Estimated by a model fitted to DFT

With ML-predicted r2SCAN+rVV10, we obtain for the niobium nitride (001)/platinum(111) interface (remark: this method has passed no lab check, and failed one on pairs that react) a work of separation of 3.5 J/m².
Calculations on I4/mmm Sr4As2O(001) on a P63mc magnesium telluride (11-20) substrate with ML-predicted r2SCAN+rVV10 yield a work of separation of 0.56 J/m².